Estimated by a model fitted to DFT

We ran surrogate r2SCAN+rVV10 on face-centered cubic Pt(110) on an orthorhombic Bi<sub>2</sub>TeO<sub>5</sub>(100) substrate (remark: this method failed a lab check: work of separation) and found that its interfacial work of separation is 1.3 J/m2.
When oP<sub>10</sub>-CrB<sub>4</sub>(001) on a L12 ScRh<sub>3</sub>(111) substrate is calculated with surrogate r2SCAN+rVV10, the interfacial work of separation is 4.9 J/m2.
We ran surrogate r2SCAN+rVV10 on hexagonal HfB<sub>2</sub>(10-11) on a cubic HoTe(100) substrate and found that its interfacial work of separation is 1.7 J/m2.
When trigonal TiSe<sub>2</sub>(0001) on a rhombohedral PdCoO<sub>2</sub>(01-12) substrate is calculated with surrogate r2SCAN+rVV10, the interfacial work of separation is 0.7 J/m2.
We ran surrogate r2SCAN+rVV10 on hexagonal K<sub>3</sub>As(0001) on a cubic CdF<sub>2</sub>(111) substrate and found that its interfacial work of separation is 0.7 J/m2.
We ran surrogate r2SCAN+rVV10 on hexagonal TaB<sub>2</sub>(10-11) on an orthorhombic BaAg<sub>2</sub>(112) substrate and found that its interfacial work of separation is 1.7 J/m2.
When hexagonal Sc<sub>5</sub>Ge<sub>3</sub>(0001) on a rhombohedral TlSbTe<sub>2</sub>(01-12) substrate is calculated with surrogate r2SCAN+rVV10 (remark: this method failed a lab check: work of separation), the interfacial work of separation is 1.9 J/m2.
When body-centered cubic Li(100) on a rhombohedral KLaO<sub>2</sub>(10-14) substrate is calculated with surrogate r2SCAN+rVV10 (remark: this method failed a lab check: work of separation), the interfacial work of separation is 0.6 J/m2.
We ran surrogate r2SCAN+rVV10 on rhombohedral B<sub>13</sub>C<sub>2</sub>(0001) on a face-centered cubic Au(111) substrate and found that its interfacial work of separation is 2.7 J/m2.
We ran surrogate r2SCAN+rVV10 on rutile-type IrO<sub>2</sub>(100) on a tetragonal CdZnTe<sub>2</sub>(112) [zincblende (110)] substrate (remark: this method failed a lab check: work of separation) and found that its interfacial work of separation is 1.3 J/m2.
When hexagonal MgB<sub>2</sub>(10-10) on a B2 TmTl(111) substrate is calculated with surrogate r2SCAN+rVV10, the interfacial work of separation is 2.9 J/m2.
When P4/nmm CuMnAs(001) on Pca21 PtGeSe(010) is calculated with surrogate r2SCAN+rVV10 (remark: this method failed a lab check: work of separation), the interfacial work of separation is 1.9 J/m2.
When tetragonal Hf<sub>2</sub>Si(101) on an orthorhombic Cu<sub>3</sub>Sn(001) substrate is calculated with surrogate r2SCAN+rVV10, the interfacial work of separation is 2.9 J/m2.
When hexagonal HfB<sub>2</sub>(10-11) on a cubic Pd<sub>16</sub>S<sub>7</sub>(110) substrate is calculated with surrogate r2SCAN+rVV10, the interfacial work of separation is 3.4 J/m2.
When body-centered cubic Li(100) on an orthorhombic HfSi<sub>2</sub>(010) substrate is calculated with surrogate r2SCAN+rVV10, the interfacial work of separation is 2.4 J/m2.
When NaCl-type PaAs(100) on a hexagonal YSi<sub>2</sub>(11-20) substrate is calculated with surrogate r2SCAN+rVV10, the interfacial work of separation is 1.5 J/m2.
When I4/mmm WSi2(101) on I41md TaAs(103) is calculated with surrogate r2SCAN+rVV10, the interfacial work of separation is 2.1 J/m2.
When body-centered cubic Na(100) on a cubic Ge(110) substrate is calculated with surrogate r2SCAN+rVV10 (remark: this method failed a lab check: work of separation), the interfacial work of separation is 1.5 J/m2.
We ran surrogate r2SCAN+rVV10 on hexagonal CdS(11-20) on a cubic PbF<sub>2</sub>(110) substrate and found that its interfacial work of separation is 0.4 J/m2.
When orthorhombic SrGd<sub>2</sub>O<sub>4</sub>(001) on a cubic CdSe(110) substrate is calculated with surrogate r2SCAN+rVV10, the interfacial work of separation is 0.5 J/m2.
When cubic LaSe(100) on a cubic TaIr<sub>3</sub>(100) substrate is calculated with surrogate r2SCAN+rVV10, the interfacial work of separation is 2.8 J/m2.
When trigonal TiSe<sub>2</sub>(0001) on an orthorhombic PtGe(101) substrate is calculated with surrogate r2SCAN+rVV10, the interfacial work of separation is 0.8 J/m2.
When α-Tl(10-11) on a hexagonal Hf(0001) substrate is calculated with surrogate r2SCAN+rVV10, the interfacial work of separation is 2.2 J/m2.
When B2 TmTl(110) on a cubic Laves phase YRh<sub>2</sub>(111) substrate is calculated with surrogate r2SCAN+rVV10, the interfacial work of separation is 2.8 J/m2.